Estimated by a model fitted to DFT

According to estimated r²SCAN+rVV10, cubic copper(I) iodide (110) on a SrAs (10-10) substrate has a W_sep of 0.8 J m-2.

At the estimated r²SCAN+rVV10 level, a film of silver (001) on B-type pentoxide-type niobium pentoxide (100) (remark: this method failed a lab check: a work of adhesion's change between two substrates) shows a W_sep of 0.9 J m-2.

At the estimated r²SCAN+rVV10 level, Pnma HfSi(001) on P42/mnm TaO2(110) shows a W_sep of 2.1 J m-2.

At the estimated r²SCAN+rVV10 level, Pd2Ge (11-21) on a scandium monosilicide (001) substrate shows a W_sep of 2.9 J m-2.